Learned estimates of DFT results for materials that may not exist:

ML-r²SCAN+rVV10 run on amorphous Co59La32Y9 oxide (remark: a learned potential made the glass) finished: ΔE_f = -2.6 eV per atom
ML-r²SCAN+rVV10 run on Ge22La30S7Se41 glass (remark: a learned potential made the glass) finished: ΔE_f = -1.3 eV per atom
ML-r²SCAN+rVV10 run on As12B22Se66 glass (remark: a learned potential made the glass) finished: ΔE_f = -0.2 eV per atom
ML-r²SCAN+rVV10 run on amorphous Ta76Sn20As4 oxide (remark: a learned potential made the glass) finished: ΔE_f = -2.7 eV per atom
ML-r²SCAN+rVV10 run on LaAlSrOxNy glass (La:Al:Sr = 55:26:19, O:N = 80:20) (remark: a learned potential made the glass) finished: ΔE_f = -3.0 eV per atom
ML-r²SCAN+rVV10 run on Ge34Sb39Ta27 glass (remark: a learned potential made the glass) finished: ΔE_f = 0.1 eV per atom
ML-r²SCAN+rVV10 run on B–C–N–H glass (30 at.% B, 43 at.% C, 16 at.% N and 11 at.% H, density 3.094 g/cm³) (remark: a learned potential made the glass) finished: ΔE_f = 0.1 eV per atom
ML-r²SCAN+rVV10 run on Bi0.62Nb0.21Ta0.17O1.88 glass (remark: a learned potential made the glass) finished: ΔE_f = -2.1 eV per atom
ML-r²SCAN+rVV10 run on amorphous Ni oxide (remark: a learned potential made the glass) finished: ΔE_f = -1.4 eV per atom
ML-r²SCAN+rVV10 run on AlBSiGeOxNy glass (Al:B:Si:Ge = 43:42:10:5, O:N = 69:31) (remark: a learned potential made the glass) finished: ΔE_f = -2.2 eV per atom
ML-r²SCAN+rVV10 run on Hf0.47Al0.33Ti0.16Ge0.04O1.835 glass (remark: a learned potential made the glass) finished: ΔE_f = -3.4 eV per atom
ML-r²SCAN+rVV10 run on amorphous C90B7N3 at 3.268 g/cm³ (remark: a learned potential made the glass) finished: ΔE_f = 0.6 eV per atom
ML-r2SCAN run on amorphous Fe61B32Ni7 (remark: a learned potential made the glass) finished: ΔE_f = 0.0 eV per atom
ML-r²SCAN+rVV10 run on AlSiOxNy glass (Al:Si = 64:36, O:N = 57:43) (remark: a learned potential made the glass) finished: ΔE_f = -2.3 eV per atom
ML-r²SCAN+rVV10 run on Al0.56Si0.4Ti0.04O1.72 glass (remark: a learned potential made the glass) finished: ΔE_f = -3.1 eV per atom
ML-r²SCAN+rVV10 run on amorphous Si76Zn20Mg4 oxide (remark: a learned potential made the glass) finished: ΔE_f = -2.7 eV per atom
ML-r²SCAN+rVV10 run on Ge29Se52Si19 glass (remark: a learned potential made the glass) finished: ΔE_f = -0.2 eV per atom
ML-r²SCAN+rVV10 run on amorphous Hf88Sc12 oxide (remark: a learned potential made the glass) finished: ΔE_f = -3.7 eV per atom
ML-r²SCAN+rVV10 run on amorphous Si68Y28P4 oxide (remark: a learned potential made the glass) finished: ΔE_f = -3.2 eV per atom
ML-r²SCAN+rVV10 run on Ba0.77Ga0.15Ge0.08O1.155 glass (remark: a learned potential made the glass) finished: ΔE_f = -2.7 eV per atom
ML-r²SCAN+rVV10 run on non-crystalline BaO/Y2O3-doped SiO2 (11.9 mol% BaO and 8.1 mol% Y2O3) (remark: a learned potential made the glass) finished: ΔE_f = -3.2 eV per atom
ML-r²SCAN+rVV10 run on amorphous Si53P41Co6 oxynitride with 50% N (remark: a learned potential made the glass) finished: ΔE_f = -1.7 eV per atom
ML-r²SCAN+rVV10 run on Hf0.75Ti0.25O2 glass (remark: a learned potential made the glass) finished: ΔE_f = -3.6 eV per atom
ML-r2SCAN run on Al4Fe74Mo8Zr14 glass (remark: a learned potential made the glass) finished: ΔE_f = 0.1 eV per atom